Surrogate-model predictions

{"compound": "film of I-42d AgGaTe2(101) on Pnna BiTaO4(010)", "method": "ML-estimated r²SCAN+rVV10", "work of separation [J/m^2]": 0.35}
{"compound": "film of Pm-3m TiRe(110) on P4/mmm SrNb4O6(001)", "method": "ML-estimated r²SCAN+rVV10", "work of separation [J/m^2]": 1.95}